# Machine-learning estimates for real and hypothetical materials (not first-principles results)

ML-r2SCAN run on tetragonal Zr-Ta-Mo-Au compound Zr2Ta2Mo3Au [P4/mmm, #123] finished: enthalpy of formation = -0.18 eV per atom
ML-r2SCAN run on orthorhombic Co-Bi compound Co5Bi(130) slab [Pmmn, #59] finished: E_vac − E_F = 4.24 eV
ML-r2SCAN run on orthorhombic tin platinum silicide Sn2Pt5Si(201) slab [Pbam, #55] finished: surface energy σ = 0.90 J/m2
ML-r²SCAN, quasi-harmonic to first order run on monoclinic magnesium vanadium oxide Mg10VO12 [C2, #5] finished: mean linear thermal expansion coefficient at 300 K from r2SCAN = 10.0 10⁻⁶/K
ML-r2SCAN run on tetragonal strontium tantalum silicide SrTa4Si3 [P4/mmm, #123] finished: bulk modulus K = 111 GPa
ML-r2SCAN run on monoclinic barium nickel nitride Ba8Ni6N7 [C2/c, #15] finished: estimated E_gap = 0.00 eV
an ML model of a dielectric-dependent hybrid + spin-orbit coupling run on KTaO3/KTaO3 heterojunction grown on PrScO3(001) (remark: this method failed a lab check) finished: conduction-band offset (second layer minus the first layer) = 0.00 eV
ML-HSE06 + spin-orbit coupling run on In0.3125Ga0.6875P/In0.3125Al0.6875As heterojunction grown on In0.0625Al0.9375P(001) (remark: this method failed a lab check) finished: valence-band offset (In0.3125Ga0.6875P minus In0.3125Al0.6875As) = -0.32 eV
ML-r2SCAN run on a-Al2O3 with a Rh3Zr metal gate (remark: a learned potential made the glass) finished: work of adhesion W_ad for rigid separation = 2.07 J/m2
ML-HSE06 + spin-orbit coupling run on In0.375Al0.5625Ga0.0625N/Al0.875Ga0.125N heterojunction grown on GaN(0001) (remark: this method failed a lab check) finished: conduction-band offset (Al0.875Ga0.125N minus In0.375Al0.5625Ga0.0625N) = 1.57 eV
ML-r²SCAN+rVV10 run on triclinic sodium lithium uranium selenide Na5Li10U3Se15 [P1, #1] finished: hole effective mass m_h* = 9.7 m_e
ML-r2SCAN run on tetragonal Mg-Ag compound MgAg3(112) slab [I4/mmm, #139] finished: E_vac − E_F = 4.25 eV
ML-r²SCAN+rVV10 run on TiN (001)/WO3 (010) (monoclinic tungsten trioxide structure) interface (remark: this method failed a lab check) finished: ideal work of separation = 1.32 J/m2
ML-r²SCAN+rVV10 run on 1T-TaSe2/monolayer Bi2Te3 contact finished: work of adhesion W_adh for rigid separation = 0.27 J/m2
ML-r²SCAN+rVV10 with HSE06 band edges run on P63/mmc Tb(0001) on P63mc AlN(10-10), fit 2 (remark: this method failed a lab check; 4f levels left out) finished: φ_Bn = 2.31 eV
ML-r²SCAN with HSE06 band edges run on Sc3Si5 contact on F-terminated diamond (111) (remark: this method failed a lab check) finished: φ_Bn = 0.79 eV
ML-r²SCAN with HSE06 band edges run on Ti5Sn3 contact on GaN (10-10) (remark: this method failed a lab check) finished: φ_Bn = 0.59 eV
ML-r²SCAN with hybrid band edges run on a-Al0.9La0.1S0.91N0.39 on top of GaN (remark: a learned potential made the glass; this method failed a lab check) finished: conduction band offset (Al0.9La0.1S0.91N0.39 relative to GaN) = 1.69 eV
ML-r2SCAN run on Ru2TiIr3O3 [Cmcm], (010) surface finished: surface energy σ = 0.64 J/m2
ML-r2SCAN run on monoclinic titanium zirconium germanide Ti2Zr3Ge4 [P21/c, #14] finished: estimated E_gap = 0.00 eV
ML-r2SCAN run on amorphous (Al2O3)0.619(Ta2O5)0.15(HfO2)0.23 (remark: a learned potential made the glass) finished: dielectric constant κ (static) = 11.7
ML-r2SCAN run on hexagonal CsSiAsTe [P63mc, #186] finished: static dielectric constant ε_0 = 9.0
ML-r²SCAN+rVV10 run on W(110) on Na2O(110) (antifluorite structure) (remark: this method failed a lab check) finished: ideal work of separation = 1.71 J/m2
ML-r2SCAN run on Ru5Sn7 [I4mm] finished: enthalpy of formation = -0.11 eV per atom